Surrogate-model predictions

surrogate HSE06 run on beta-gallia, Ti dopant on a Ga site adjacent to a B dopant on a Ga site (TiGa–BGa) finished: binding energy Eb (> 0 is attractive) for B_Ga¹⁺ + Ti_Ga¹⁺ -> (B_Ga–Ti_Ga)²⁺ = -0.14 eV
surrogate HSE06 run on beta-trisilicon tetranitride [P6_3/m], Sc dopant on a Si site adjacent to a Be dopant on a Si site (ScSi–BeSi) finished: binding energy Eb (> 0 is attractive) for Be_Si⁰ + Sc_Si¹⁺ -> (Be_Si–Sc_Si)¹⁺ = 1.51 eV
estimated HSE06 run on h-BN [P63/mmc], Si on B's site next to interstitial Ni finished: binding energy Eb (> 0 is attractive) for EF at the VBM = -1.36 eV
surrogate HSE06 run on hafnium zirconate [Pc], interstitial Co adjacent to a Re dopant on a Zr site (Co_i–Re_Zr), ordered mixed crystal finished: binding energy Eb (> 0 is attractive) for neutral pair from neutral constituents = 0.61 eV
surrogate HSE06 run on indium gallium zinc oxide [P2/m], interstitial vanadium adjacent to a Mn dopant on a Zn site, ordered mixed crystal finished: binding energy Eb (> 0 is attractive) for neutral pair from neutral constituents = 0.64 eV
ML-estimated HSE06 run on monoclinic hafnium dioxide [P2_1/c], O self-interstitial adjacent to interstitial Co (O_i–Co_i) finished: binding energy Eb (> 0 is attractive) for Co_i¹⁺ + O_i⁰ -> (Co_i–O_i)¹⁺ = 1.32 eV
ML-estimated HSE06 run on magnesia [Fm-3m], interstitial Be adjacent to an As dopant on a Mg site (Be_i–As_Mg) finished: binding energy Eb (> 0 is attractive) for As_Mg¹⁻ + Be_i²⁺ -> (As_Mg–Be_i)¹⁺ = 2.46 eV
estimated HSE06 run on 4H-carborundum [P6_3mc], vanadium dopant on a Si site adjacent to an In dopant on a C site finished: binding energy Eb (> 0 is attractive) for In_C⁰ + vanadium_Si⁰ -> (In_C–vanadium_Si)⁰ = 1.59 eV
ML-estimated HSE06 run on zincblende indium(III) phosphide [F-43m], B dopant on an In site adjacent to an As dopant on an In site (BIn–AsIn) finished: binding energy Eb (> 0 is attractive) for neutral pair from neutral constituents = 0.13 eV
ML-HSE06 run on cubic diamond (carbon), substitutional W adjacent to substitutional Si (WC–SiC) finished: binding energy Eb (> 0 is attractive) for Si_C⁰ + W_C²⁺ -> (Si_C–W_C)²⁺ = -0.64 eV
ML-predicted HSE06 run on cubic boron monoarsenide, interstitial Fe adjacent to a F dopant on an As site (Fe_i–F_As) finished: binding energy Eb (> 0 is attractive) for F_As²⁻ + Fe_i⁰ -> (F_As–Fe_i)²⁻ = 1.89 eV
surrogate HSE06 run on rhombohedral lanthanum aluminum oxide [R-3c], N dopant on an O site adjacent to a Ca dopant on a La site (NO–CaLa) finished: binding energy Eb (> 0 is attractive) for Ca_La¹⁻ + N_O³⁺ -> (Ca_La–N_O)²⁺ = 0.88 eV
estimated HSE06 run on wurtzite AlN [P63mc], Mg on Al's site next to W on Al's site finished: binding energy Eb (> 0 is attractive) for Mg_Al¹⁻ + W_Al²⁺ -> (Mg_Al–W_Al)¹⁺ = 1.05 eV
ML-estimated HSE06 run on 2H-MoS2 [P63/mmc], Ga on Mo's site next to interstitial Cr finished: binding energy Eb (> 0 is attractive) for neutral pair from neutral constituents = 3.58 eV
ML-estimated HSE06 run on hafnon (hafnium orthosilicate), Zn dopant on a Hf site adjacent to a Sb dopant on a Hf site (ZnHf–SbHf) finished: binding energy Eb (> 0 is attractive) for Sb_Hf¹⁺ + Zn_Hf²⁻ -> (Sb_Hf–Zn_Hf)¹⁻ = 0.74 eV
estimated HSE06 run on alpha-calcium difluoride, interstitial vanadium adjacent to a Na dopant on a Ca site finished: binding energy Eb (> 0 is attractive) for Na_Ca¹⁻ + vanadium_i²⁺ -> (Na_Ca–vanadium_i)¹⁺ = 1.35 eV
ML-estimated HSE06 run on m-zirconium oxide, Na dopant on a Zr site adjacent to a Fe dopant on a Zr site (NaZr–FeZr) finished: binding energy Eb (> 0 is attractive) for neutral pair from neutral constituents = 1.47 eV
ML-HSE06 run on diamond cubic elemental silicon, Si self-interstitial adjacent to substitutional P (Si_i–P_Si) finished: binding energy Eb (> 0 is attractive) for P_Si¹⁺ + Si_i¹⁻ -> (P_Si–Si_i)⁰ = 1.2 eV
surrogate HSE06 run on theta-aluminium oxide, Mg dopant on an Al site adjacent to a Mg dopant on an Al site (MgAl–MgAl) finished: binding energy Eb (> 0 is attractive) for Mg_Al¹⁻ + Mg_Al¹⁻ -> (Mg_Al–Mg_Al)²⁻ = -0.52 eV
estimated HSE06 run on ceria (cerium(IV) oxide), Lu dopant on a Ce site adjacent to an Al dopant on a Ce site (LuCe–AlCe) finished: binding energy Eb (> 0 is attractive) for Al_Ce¹⁻ + Lu_Ce¹⁻ -> (Al_Ce–Lu_Ce)²⁻ = 0.17 eV
ML-HSE06 run on anatase titania [I4_1/amd], Ta dopant on a Ti site adjacent to a Sc dopant on a Ti site (TaTi–ScTi) finished: binding energy Eb (> 0 is attractive) for EF at midgap = 0.07 eV
surrogate HSE06 run on C-type scandium(III) oxide, interstitial Na adjacent to a Mg dopant on a Sc site (Na_i–Mg_Sc) finished: binding energy Eb (> 0 is attractive) for neutral pair from neutral constituents = 5.42 eV
estimated HSE06 run on cubic yttrium(III) oxide [Ia-3], Sr dopant on an Y site adjacent to a Si dopant on an Y site (SrY–SiY) finished: binding energy Eb (> 0 is attractive) for Si_Y²⁺ + Sr_Y¹⁻ -> (Si_Y–Sr_Y)¹⁺ = 0.83 eV
ML-HSE06 run on bixbyite In2O3 [Ia-3], Sn on In's site next to interstitial Mn finished: binding energy Eb (> 0 is attractive) for Sn_In¹⁺ + Mn_i¹⁺ -> (Sn_In–Mn_i)²⁺ = -0.31 eV
ML-estimated HSE06 run on wurtzite zinc(II) oxide [P6_3mc], O vacancy defect adjacent to an Y dopant on a Zn site (VO–YZn) finished: binding energy Eb (> 0 is attractive) for Y_Zn¹⁺ + Vac_O²⁺ -> (Y_Zn–Vac_O)³⁺ = -1.09 eV
ML-HSE06 run on ZrSiO4 [I41/amd], Fe on Si's site next to Zn on Si's site finished: binding energy Eb (> 0 is attractive) for EF at midgap = -0.55 eV
estimated HSE06 run on zincblende SiGe, Sb dopant on a Ge site adjacent to a Be dopant on a Si site (SbGe–BeSi), ordered mixed crystal finished: binding energy Eb (> 0 is attractive) for Be_Si²⁻ + Sb_Ge¹⁺ -> (Be_Si–Sb_Ge)¹⁻ = 0.96 eV
ML-predicted HSE06 run on zincblende cadmium(II) telluride [F-43m], interstitial Na adjacent to a Sr dopant on a Cd site (Na_i–Sr_Cd) finished: binding energy Eb (> 0 is attractive) for Sr_Cd⁰ + Na_i¹⁺ -> (Sr_Cd–Na_i)¹⁺ = 0.1 eV
surrogate HSE06 run on hexagonal gallium(III) nitride, Sr dopant on a Ga site adjacent to a Li dopant on a Ga site (SrGa–LiGa) finished: binding energy Eb (> 0 is attractive) for EF at the VBM = 1.81 eV
ML-predicted HSE06 run on CuAu-I ordered InGaAs2 [P-4m2], interstitial Fe adjacent to a Ti dopant on a Ga site (Fe_i–Ti_Ga), ordered mixed crystal finished: binding energy Eb (> 0 is attractive) for neutral pair from neutral constituents = 0.11 eV
ML-predicted HSE06 run on wurtzite beryllia [P6_3mc], Y dopant on a Be site adjacent to a Li dopant on a Be site (YBe–LiBe) finished: binding energy Eb (> 0 is attractive) for EF at the VBM = 0.52 eV
ML-predicted HSE06 run on rutile stannic oxide, C dopant on an O site adjacent to an As dopant on a Sn site (CO–AsSn) finished: binding energy Eb (> 0 is attractive) for As_Sn¹⁺ + C_O²⁺ -> (As_Sn–C_O)³⁺ = 1.28 eV